Output of a DFT surrogate for materials that may not exist.

When the junction between InAs0.6875P0.3125 and Al0.9375Ga0.0625As0.5625Sb0.4375 on InAs(001) is calculated with ML-HSE06 + spin-orbit coupling (remark: this method failed a lab check), the hole barrier from the first layer into the second is -0.12 eV.
When Al0.1875Ga0.8125N/In0.1875Al0.125Ga0.6875N on GaN(10−10) is calculated with ML-HSE06 + spin-orbit coupling (remark: this method failed a lab check), the hole barrier from the first layer into the second is -0.21 eV.
We ran ML-HSE06 + spin-orbit coupling on the junction between AlN and In0.125Al0.5Ga0.375N on Al0.8125Ga0.1875N(0001) (remark: this method failed a lab check) and found that its hole barrier from the first layer into the second is -0.61 eV.
When the junction between In0.625Ga0.375As0.9375P0.0625 and CdSe0.875Te0.125 on GaSb(001) is calculated with ML-HSE06 + spin-orbit coupling (remark: this method failed a lab check), the hole barrier from the first layer into the second is 0.68 eV.
When the junction between MgS0.3125Se0.6875 and InSb on InAs(001) is calculated with ML-HSE06 + spin-orbit coupling (remark: this method failed a lab check), the hole barrier from the first layer into the second is -2.49 eV.
We ran ML-HSE06 + spin-orbit coupling on the junction between Si0.75Ge0.21875Sn0.03125 and Hg0.3125Cd0.0625Mg0.625S on Ge(001) (remark: this method failed a lab check) and found that its hole barrier from the first layer into the second is 1.62 eV.
We ran ML-HSE06 + spin-orbit coupling on Mg0.3125Hg0.6875Se/GaAs on MgS0.8125Se0.1875(110) (remark: this method failed a lab check) and found that its hole barrier from the first layer into the second is -0.32 eV.
We ran ML-HSE06 + spin-orbit coupling on the junction between In0.25Ga0.75As0.3125Sb0.6875 and Al0.5625Ga0.4375As0.0625Sb0.9375 on GaSb(001) (remark: this method failed a lab check) and found that its hole barrier from the first layer into the second is 0.17 eV.
When the junction between AlAs0.3125P0.6875 and In0.1875Al0.625Ga0.1875P on Ge(110) is calculated with ML-HSE06 + spin-orbit coupling (remark: this method failed a lab check), the hole barrier from the first layer into the second is -0.02 eV.
When the junction between In0.4375Ga0.5625As0.875P0.125 and Al0.25Ga0.75As0.0625P0.9375 on GaP(001) is calculated with ML-HSE06 + spin-orbit coupling (remark: this method failed a lab check), the hole barrier from the first layer into the second is 0.90 eV.
We ran ML-HSE06 + spin-orbit coupling on Hg0.625Cd0.375S/Si0.125Ge0.875 on InP(001) (remark: this method failed a lab check) and found that its hole barrier from the first layer into the second is -1.23 eV.
When the junction between GaP0.75Sb0.25 and In0.5Ga0.5P on Ge(110) is calculated with ML-HSE06 + spin-orbit coupling (remark: this method failed a lab check), the hole barrier from the first layer into the second is 0.52 eV.
We ran ML-HSE06 + spin-orbit coupling on CdS0.625Te0.375/In0.5625Al0.4375As on Hg0.5Mg0.5Se(110) (remark: this method failed a lab check) and found that its hole barrier from the first layer into the second is -0.39 eV.
When the junction between In0.25Ga0.75As and ZnSe on GaAs(110) is calculated with ML-HSE06 + spin-orbit coupling (remark: this method failed a lab check), the hole barrier from the first layer into the second is 1.09 eV.
We ran ML-HSE06 + spin-orbit coupling on the junction between In0.75Al0.25P and In0.375Ga0.625As0.125P0.875 on GaAs(001) (remark: this method failed a lab check) and found that its hole barrier from the first layer into the second is -0.13 eV.
When the junction between In0.9375Ga0.0625As0.75P0.25 and In0.625Ga0.375P on GaP(001) is calculated with ML-HSE06 + spin-orbit coupling (remark: this method failed a lab check), the hole barrier from the first layer into the second is 0.63 eV.